* Rh(001) on AlN(10−10) (wurtzite structure): ML-r2SCAN+rVV10 with HSE06 band edges Schottky barrier height for electrons 3.44 eV
* Ir(001) bonded to monazite-type LaPO<sub>4</sub>(010): ML-r2SCAN+rVV10 with HSE06 band edges Schottky barrier height for electrons 4.26 eV
* Nb(110) on MgTiO3(0001) (ilmenite structure): ML-r2SCAN+rVV10 with HSE06 band edges Schottky barrier height for electrons 0.50 eV
* Tl(0001) bonded to bismite-type Bi<sub>2</sub>O<sub>3</sub>(010): ML-r2SCAN+rVV10 with HSE06 band edges Schottky barrier height for electrons 1.01 eV
* Au(111) bonded to ilmenite-type MgTiO<sub>3</sub>(0001): ML-r2SCAN+rVV10 with HSE06 band edges Schottky barrier height for electrons 3.33 eV
* Al(111) bonded to rutile-type SnO<sub>2</sub>(101): ML-r2SCAN+rVV10 with HSE06 band edges Schottky barrier height for electrons -0.38 eV
* CuAu(101) bonded to SiO<sub>2</sub>(101) (α-cristobalite type): ML-r2SCAN+rVV10 with HSE06 band edges Schottky barrier height for electrons 4.11 eV
* Ru(0001) bonded to zircon-type YVO<sub>4</sub>(110): ML-r2SCAN+rVV10 with HSE06 band edges Schottky barrier height for electrons 0.52 eV
* Cu<sub>3</sub>Au(111) bonded to Zr-terminated orthorhombic perovskite-type SrZrO<sub>3</sub>(101): ML-r2SCAN+rVV10 with HSE06 band edges Schottky barrier height for electrons 2.16 eV
* Nb(110) bonded to pseudobrookite-type Ta<sub>3</sub>N<sub>5</sub>(011): ML-r2SCAN+rVV10 with HSE06 band edges Schottky barrier height for electrons 0.17 eV
* Ni(001) bonded to A-type sesquioxide-type La<sub>2</sub>O<sub>3</sub>(0001): ML-r2SCAN+rVV10 with HSE06 band edges Schottky barrier height for electrons 1.94 eV
* Bi(0001) bonded to rock salt-type NaF(110): ML-r2SCAN+rVV10 with HSE06 band edges Schottky barrier height for electrons 4.17 eV